Machine-learning estimates, not calculations

Compound  Symmetry  System  Theory  Result
monoclinic zirconia  -  substitutional Li on the Zr site paired with substitutional Y on the Zr site  ML-HSE06  complex binding energy (n-type limit, EF = Ec, positive if bound) -0.39 eV
rutile tin dioxide  P4_2/mnm, tetragonal  substitutional La on the Sn site paired with a vacancy on the O sublattice  estimated HSE06  complex binding energy (n-type limit, EF = Ec, positive if bound) 0.7 eV
B1 magnesium oxide  -  substitutional Re on the Mg site paired with a vacancy on the O sublattice  ML-HSE06  complex binding energy (Re_Mg′ + V_O× ⇌ (Re_Mg–V_O)′, positive if bound) 1.11 eV
beta-Si3N4  P63/m  I on N's site next to Li on Si's site  ML-predicted HSE06  complex binding energy (I_N•• + Li_Si′ ⇌ (I_N–Li_Si)•, positive if bound) 3.98 eV
alpha-quartz GeO2  P3121  Be on Ge's site next to interstitial Fe  ML-predicted HSE06  complex binding energy (Be_Ge′′ + Fe_i• ⇌ (Be_Ge–Fe_i)′, positive if bound) 2.51 eV
α-quartz silica  P3_221, trigonal  substitutional Zn on the Si site paired with F at an interstitial site  estimated HSE06  complex binding energy (Zn_Si× + F_i• ⇌ (Zn_Si–F_i)•, positive if bound) 1.2 eV
wurtzite gallium nitride  -  substitutional C on the N site paired with substitutional F on the N site  estimated HSE06  complex binding energy (EF = Ev + Eg/2, positive if bound) 1.12 eV
HfZrO4  Pc  Ag on Hf's site next to La on Zr's site, an ordered alloy  surrogate HSE06  complex binding energy (neutral pair from neutral constituents, positive if bound) 1.01 eV
sinoite (disilicon dinitride oxide)  -  substitutional F on the O site paired with substitutional Sb on the Si site  ML-HSE06  complex binding energy (F_O• + Sb_Si• ⇌ (F_O–Sb_Si)••, positive if bound) -0.64 eV
silicon-I  -  substitutional Al dopant paired with a substitutional Pd dopant  estimated HSE06  complex binding energy (neutral pair from neutral constituents, positive if bound) 1.27 eV
zincblende indium phosphide  -  substitutional Sn on the In site paired with Cr at an interstitial site  estimated HSE06  complex binding energy (Sn_In• + Cr_i• ⇌ (Sn_In–Cr_i)••, positive if bound) -0.31 eV
monoclinic HfO2  P21/c  Ag on Hf's site next to interstitial Cu  surrogate HSE06  complex binding energy (neutral pair from neutral constituents, positive if bound) 6.79 eV